# Neural-network predictions for known or invented materials (not calculations)

[ML-r2SCAN] lanthanum scandium germanide LaScGe in P4_2/n: average linear thermal expansion coefficient at 300 K = 10.6 ppm/K
[ML-r²SCAN+rVV10] ordered GaAs0.8P0.2 in C222_1, (001)-oriented surface: ionization potential = 5.24 eV
[ML-r²SCAN+U] MnIrAsO6 in Cmmm (remark: without LO-TO splitting): highest Γ-point phonon frequency = 733 cm^-1
[ML-HSE06] amorphous As12Ga20Al7Se61 (remark: a learned potential made the glass): estimated E_g (without band tails) = 2.32 eV
[ML-r2SCAN] Mn3Zn5SnPd9 intermetallic in Cm: plasma energy = 4.22 eV
[ML-TASK] lanthanum praseodymium hafnium nitride La2Pr5Hf6N15 in C2/m (remark: 4f levels left out): estimated band gap = 0.85 eV
[ML-HSE06] Sm2S3 in Pnma: high-frequency relative permittivity = 6.83
[ML-r²SCAN+U] GeNi3O6 in R-3: hole effective mass m_h* = 4.4 m0
[ML-r²SCAN with hybrid band edges] amorphous B2Si2O7 on Ga2AsP (remark: a learned potential made the glass; this method failed a lab check): electron barrier height = 3.83 eV
[ML-r2SCAN] Cu4Pd6Pt2ScSn3 in Fm-3m: K_0 = 160 GPa
[ML-r2SCAN] PtTe2 on GaP(001): interfacial energy = 0.70 J/m2
[ML-HSE06] amorphous Ga60Y40 oxide (remark: a learned potential made the glass): estimated E_g including tail states = 4.53 eV
[an ML model of the study of adsorption in HSE06 (starting from r²SCAN's structures)] Ag5Au2In in Pbam, (110) surface: E_ad of O using HSE06 = 1.87 eV
[ML-r2SCAN] tin vanadium lead oxide SnV16Pb7O56 in Cc: K_0 = 35.4 GPa
[ML-r²SCAN+rVV10 with HSE06 band edges] cubic SiGe(110) covered by orthorhombic Ru4Si3(001) (remark: this method failed a lab check): n-SBH = 0.78 eV
[ML-r2SCAN] cesium cadmium hydride Cs2CdH4 in P2_1/m: modulus of elasticity in shear = 5.7 GPa
[ML-r2SCAN] TaGe2 on Cd2SeTe(001): interfacial energy = 1.17 J/m2
[ML-r²SCAN+rVV10] C24H22K2O12P4 in P-1: estimated band gap = 3.34 eV
[ML-r²SCAN with hybrid band edges] amorphous Si0.5Sm0.5O1.27N0.32 deposited on ML WSe2 (remark: a learned potential made the glass; this method failed a lab check; 4f levels left out): electron barrier height = 2.19 eV
[ML-r2SCAN] CuP2Se6 in P-1, neutral Se-site vacancy, Se-rich: formation energy E_f = 0.63 eV
[ML-r2SCAN] cesium potassium cadmium oxide Cs2K2Cd3O5 in P-1: estimated band gap = 1.53 eV
[ML-HSE06] MgP2 in P43212, (001) surface, from the bulk band edges: ionization potential = 5.11 eV
[ML-r²SCAN+rVV10] (HfO2)0.611(ZrO2)0.238(TiO2)0.114(Al2O3)0.036 glass (remark: a learned potential made the glass): mass density (ρ) = 7.67 g/cm3
[ML-r²SCAN+rVV10 with HSE06 band edges] ML PtSe2/Sb(0001) (remark: this method failed a lab check): n-SBH = 0.41 eV
[ML-r2SCAN] LiSn in I41/amd: bulk resistivity at room temperature = 22.9 micro-ohm cm
[ML-r²SCAN+rVV10 with HSE06 band edges] Ir(001) in contact with orthorhombic perovskite-type SrSnO3(001): n-SBH = 0.68 eV
[ML-r²SCAN+rVV10] ML GeS/RuO2(110): work of separation without relaxation = 2.06 J/m2
[ML-r²SCAN with HSE06 band edges] HoScO3 (holmium scandate) in P6_3cm, native Sc interstitial, growth conditions giving the lowest defect formation energy (remark: further charges may be stable): defect formation energy at mid-gap = -1.17 eV
[ML-r2SCAN] PdSn on AlP(110): interfacial energy = 1.05 J/m2
[ML-r2SCAN] CoMnN2SrTi3 in P-4, (103)-oriented surface: γ_surf = 1.50 J/m2
[ML-r²SCAN+rVV10 with HSE06 band edges] cubic LaAlO3(110)/anti-K2NiF4-type Ca4P2O(001) interface: E_v(LaAlO3) - E_v(Ca4P2O) = -3.38 eV
[ML-r2SCAN] Ni2Sn13 intermetallic in P-1: ΔE_f = 0.04 eV atom⁻¹